Rough figures, taken from calculations and perturbed at random.

The approximate HSE site energy inside Si0.5Ge0.5 with respect to that inside Ge for sulfur replacing germanium or silicon at the interface of Si0.5Ge0.5 grown on (001)-oriented germanium (1.55×10¹⁴ per cm²) (remark: the alloy is an ordered stand-in) is about -0.23 eV.
With exchange and correlation described by approximate HSE, the partitioning energy (bulk In0.25Ga0.75As minus bulk GaAs) for the B-on-Ga or B-on-In substitutional defect at the interface of In0.25Ga0.75As on (001) GaAs (1.56×10¹⁴ per cm²) is about -0.27 eV.
For the site energy inside Si0.5Ge0.5 with respect to that inside Si of Si0.5Ge0.5 on (001) Si with Te substitution for either Ge or Si at the interface (1.69×10¹⁴ per cm²) (remark: the alloy is an ordered stand-in), approximate HSE yields -0.03 eV.
Approximate r²SCAN | substitutional Sb on the As site at the In0.5Al0.5As/In0.5Ga0.5As(001) interface (1.44×10¹⁴ per cm²) | partitioning energy (bulk In0.5Al0.5As minus bulk In0.5Ga0.5As) | 0.09 eV
Approximate r²SCAN puts the site energy inside Si0.75Ge0.25 with respect to that inside Si for an interstitial lithium impurity at the film-substrate interface of Si0.75Ge0.25 on Si(110) (1.19×10¹⁴ per cm²) (remark: the alloy is an ordered stand-in) at -0.1 eV.
At the approximate HSE level, the site energy inside Si0.5Ge0.5 with respect to that inside Ge for thallium replacing germanium or silicon at the interface of Si0.5Ge0.5 grown on (001)-oriented germanium (1.55×10¹⁴ per cm²) (remark: the alloy is an ordered stand-in) is 0.20 eV.
The approximate HSE functional places the partitioning energy (bulk Al0.25Ga0.75As minus bulk GaAs) for substitutional Se on the As site at the Al0.25Ga0.75As/GaAs(001) interface (1.56×10¹⁴ per cm²) at -0.10 eV.
Property: site energy inside Si0.75Ge0.25 with respect to that inside Si; system: In in place of Ge or Si at the interface of Si0.75Ge0.25 on Si(110) (1.19×10¹⁴ per cm²) (remark: the alloy is an ordered stand-in); approximate HSE value: -0.1 eV.
